In place of calculations or measurements, all entries below give a machine-learned model's estimate of what the named method would yield. Some random noise has been added.

Going by surrogate HSE06, the binding energy (neutral pair from neutral constituents, positive if bound) for a P–Cu defect pair (P(Si)–Cuᵢ) in diamond cubic Si (#227) should be about 0.0 eV.
Surrogate HSE06 binding energy (positive if they attract) (between neutral defects) for Sr_Ge–Zr_i in germanium: 2.2 eV.
Within surrogate HSE06, the trap binding energy (last interstitial only, all species neutral, positive if trapped) for a single P3V defect in diamond-cubic germanium with one oxygen atom in an interstitial position attached comes to 0.9 eV.
The surrogate HSE06 data give the trap binding energy (last interstitial only, all species neutral, positive if trapped) for interstitial chlorine attached to a vacancy decorated with three N on adjacent substitutional sites in diamond-cubic germanium (Fd-3m, No. 227) as 4.4 eV.
Modelling the complex formed when one vanadium atom in an interstitial position joins a vacancy with four Mg on neighbouring lattice sites in diamond-cubic Ge (Fd3̄m, No. 227) (remark: all defects neutral) with surrogate HSE06, one finds that the binding energy of the added interstitial is about 2.4 eV.
